Read every value below as a machine-learned estimate of what the stated method would give, not as a calculation or measurement. Some random noise has been added.

Within ML-predicted HSE06 hybrid DFT, the binding energy (positive if they attract) (between neutral defects) for the C-Ga pair (CS–GaMo) in 2H-MoS2 (No. 194) comes to 1.22 eV.
Question: For Zn on the Si sublattice at the junction of YTe and Si(111) (remark: an idealized interface), what is the segregation energy per dopant atom in ML-predicted r2SCAN meta-GGA? Answer: about -1.79 eV.
For the Ga$_{Zn}$-Al$_{Zn}$ complex in zinc-blende ZnS, we find the ML-predicted HSE06 hybrid DFT binding energy (positive if they attract) (between neutral defects) to be 0.5 eV.
The short answer is that the ML-predicted HSE06 hybrid DFT binding energy (positive if they attract) (between neutral defects) for a complex of Re incorporated on the In sublattice and Sc incorporated on the In sublattice in InP is 0.25 eV.
According to ML-predicted HSE06 hybrid DFT, the pairing energy (neutral pair from neutral constituents, isolated defects minus complex) for the Na-Sr pair (Na_Ge–Sr_Si) in zinc-blende SiGe (F-43m, cubic, an ordered alloy) equals 3.3 eV.
The ML-predicted HSE06 hybrid DFT data give the complex binding energy (neutral defects, positive = bound) for the Cl_i–N_O pair in ceria (CeO2) as 0.7 eV.
For a nearest-neighbor F$_{O}$–Cr$_{i}$ pair in rutile GeO$_{2}$ (P4$_{2}$/mnm, no. 136), the association energy for neutral defects (positive if bound) at the ML-predicted HSE06 hybrid DFT level of theory is -0.1 eV.
